{"compound": "Ba3YGe2BrO7", "space_group": "P2/c", "method": "ML-r2SCAN shifted to the HSE06 gap", "n(0)": 1.92}
{"compound": "PtTeSe", "space_group": "P21/m", "method": "ML-r2SCAN+rVV10", "elastic tensor component C13 [GPa]": 28}
{"compound": "SrRhAsO", "space_group": "P4/nmm, #129", "method": "ML-r2SCAN+rVV10", "elastic tensor component C13 [GPa]": 49}
{"compound": "Si2Te6WC2", "space_group": "P2/m, #10", "method": "ML-r²SCAN", "perceptual lightness L*": 68.1}
{"compound": "RbInSiO4", "space_group": "P31c", "system": "at 300 K", "method": "ML-r²SCAN", "lattice thermal conductivity along the c axis [W/m·K]": 1.08}
{"compound": "ordered BeSn0.5Si0.5P2", "space_group": "I-4, #82", "method": "ML-r²SCAN", "Eb (electron polaron) [meV]": 9}
{"compound": "Sr3Mn3P6S16O8", "space_group": "P31c, #159", "method": "ML-r2SCAN+U", "estimated min. direct gap [eV]": 2.61}
{"compound": "GdScAg2", "space_group": "R-3m, #166", "method": "ML-r²SCAN", "energy of the lowest non-ferromagnetic order relative to the ferromagnetic state [meV per magnetic atom]": -7}